Estimates for ideal, clean interfaces

According to ML-estimated r2SCAN+rVV10, HfB2(11-20)/Ba2PdF6(111) (remark: this method failed a lab check: work of separation) has an interfacial work of separation of 1.55 J m-2.
At the ML-estimated r2SCAN+rVV10 level, Bi2Te2S(0001)/tetragonal ZrO2(101) shows an interfacial work of separation of 0.32 J m-2.
At the ML-estimated r2SCAN+rVV10 level, PdSb2(100)/Cu3Au(111) shows an interfacial work of separation of 1.74 J m-2.
According to ML-estimated r2SCAN+rVV10, LiBr(100)/cubic CdSe(100) has an interfacial work of separation of 0.25 J m-2.
At the ML-estimated r2SCAN+rVV10 level, Gd2BiO2(001)/Cu2ZnGeSe4(101) (remark: this method failed a lab check: work of separation) shows an interfacial work of separation of 2.62 J m-2.
At the ML-estimated r2SCAN+rVV10 level, V3B2(201)/tetragonal BaTiO3(110) (remark: this method failed a lab check: work of separation) shows an interfacial work of separation of 2.29 J m-2.
At the ML-estimated r2SCAN+rVV10 level, Ba3SiO5(110)/CaBr2(010) shows an interfacial work of separation of 0.82 J m-2.
According to ML-estimated r2SCAN+rVV10, Ce(111) on MgTiO3(10−14) (remark: this method failed a lab check: a work of adhesion's change between two substrates) has an interfacial work of separation of 1.74 J m-2.
According to ML-estimated r2SCAN+rVV10, TiW(100) [bcc (100)]/TbAs(100) has an interfacial work of separation of 2.46 J m-2.
At the ML-estimated r2SCAN+rVV10 level, Pnma SrRuO3(100) on P63/mmc Nb2AlC(0001) shows an interfacial work of separation of 3.77 J m-2.
At the ML-estimated r2SCAN+rVV10 level, VN(100)/MoSi2(001) shows an interfacial work of separation of 1.89 J m-2.
At the ML-estimated r2SCAN+rVV10 level, Pm-3m FeRh(110) on R-3c GaF3(01-12) (remark: this method failed a lab check: work of separation) shows an interfacial work of separation of 0.85 J m-2.
According to ML-estimated r2SCAN+rVV10, NbRu(110)/RuAl(110) has an interfacial work of separation of 5.42 J m-2.
At the ML-estimated r2SCAN+rVV10 level, Si2CN4(100)/BaHBr(001) shows an interfacial work of separation of 0.59 J m-2.
At the ML-estimated r2SCAN+rVV10 level, YB2(10-11)/CaF2(110) (remark: this method failed a lab check: work of separation) shows an interfacial work of separation of 1.04 J m-2.
According to ML-estimated r2SCAN+rVV10, Pd7Se4(110)/K3Bi(10-10) (remark: this method failed a lab check: work of separation) has an interfacial work of separation of 1.09 J m-2.
According to ML-estimated r2SCAN+rVV10, TiRu(100)/c-BN(110) (remark: this method failed a lab check: work of separation) has an interfacial work of separation of 2.95 J m-2.
According to ML-estimated r2SCAN+rVV10, Fm-3m Ag(110) on Pnma TaVO5(100) (remark: this method failed a lab check: work of separation) has an interfacial work of separation of 0.46 J m-2.
According to ML-estimated r2SCAN+rVV10, AuSn4(001)/PtSn(10-10) has an interfacial work of separation of 1.54 J m-2.
At the ML-estimated r2SCAN+rVV10 level, TbHg(111)/CaMg2Sb2(0001) (remark: this method failed a lab check: work of separation) shows an interfacial work of separation of 1.31 J m-2.
At the ML-estimated r2SCAN+rVV10 level, LuPd(110)/MnF2(110) (remark: this method failed a lab check: work of separation) shows an interfacial work of separation of 1.78 J m-2.
At the ML-estimated r2SCAN+rVV10 level, Sc5Ge3(10-10)/Pt2Si3(0001) shows an interfacial work of separation of 3.31 J m-2.
At the ML-estimated r2SCAN+rVV10 level, P4/mmm CuAu(101) on Pnma GaO2H(100) (remark: this method failed a lab check: work of separation) shows an interfacial work of separation of 0.95 J m-2.
According to ML-estimated r2SCAN+rVV10, TaO2(110)/tetragonal YSi2(001) has an interfacial work of separation of 1.3 J m-2.
According to ML-estimated r2SCAN+rVV10, Mo(100)/LaRh2(110) has an interfacial work of separation of 4.21 J m-2.
According to ML-estimated r2SCAN+rVV10, Ti3AlC2(0001)/PdSb2(111) has an interfacial work of separation of 3.32 J m-2.
According to ML-estimated r2SCAN+rVV10, Cs2PtCl6(110)/Sc2Te3(001) has an interfacial work of separation of 0.27 J m-2.
According to ML-estimated r2SCAN+rVV10, P-3m1 SiTe2(0001) on I4/mmm Rb2CaH4(001) (remark: this method failed a lab check: work of separation) has an interfacial work of separation of 0.24 J m-2.
At the ML-estimated r2SCAN+rVV10 level, Pa-3 PtP2(110) on Pnma Sb2Se3(101) shows an interfacial work of separation of 0.85 J m-2.
At the ML-estimated r2SCAN+rVV10 level, hexagonal NbN(10-10)/TiIr3(100) shows an interfacial work of separation of 3.61 J m-2.
At the ML-estimated r2SCAN+rVV10 level, Tm(10-11)/MgPd(110) shows an interfacial work of separation of 2.55 J m-2.
According to ML-estimated r2SCAN+rVV10, P63/mmc Zn(10-10) on Pnma Ni2Si(101) has an interfacial work of separation of 2.62 J m-2.